Machine-learning estimates, not calculations

c-BN, pair made of a B antisite on the N site and a Cu interstitial defect (B_N–Cu_i) by estimated HSE06 -> binding energy (positive if they attract) (B_N(-1) + Cu_i(+1) → B_N–Cu_i(0)) 2.57 eV
2H-MoS2 (space group P63/mmc, no. 194), pair made of a K substitutional on Mo and a C interstitial defect (K_Mo–C_i) by ML-predicted HSE06 -> binding energy (positive if they attract) (K_Mo(-1) + C_i(+2) → K_Mo–C_i(+1)) 2.07 eV
monoclinic HfO2 (space group P21/c, no. 14), pair made of an Al substitutional on Hf and a Se substitutional on O (AlHf–SeO) by ML-estimated HSE06 -> binding energy (positive if they attract) (Al_Hf(-1) + Se_O(+2) → Al_Hf–Se_O(+1)) 2.2 eV
zinc-blende CdTe (space group F-43m), P on Te's site next to interstitial Li by ML-estimated HSE06 -> binding energy (positive if they attract) (P_Te(-1) + Li_i(+1) → P_Te–Li_i(0)) 0.49 eV
GaAs, pair made of a F substitutional on As and a Ga antisite on the As site (FAs–GaAs) by ML-HSE06 -> binding energy (positive if they attract) (F_As(+2) + Ga_As(-2) → F_As–Ga_As(0)) 1.41 eV
diamond cubic Si (space group Fd-3m), N on Si's site next to Sc on Si's site by ML-HSE06 -> binding energy (positive if they attract) (Fermi level at the valence band's top) 1.76 eV
AlN, pair made of a Be substitutional on Al and a Sr substitutional on Al (BeAl–SrAl) by ML-predicted HSE06 -> binding energy (positive if they attract) (between neutral defects) 1.14 eV
monoclinic Ga2O3, pair made of a Cl substitutional on O and a Ni interstitial defect (Cl_O–Ni_i) by ML-estimated HSE06 -> binding energy (positive if they attract) (Cl_O(+1) + Ni_i(0) → Cl_O–Ni_i(+1)) 0.08 eV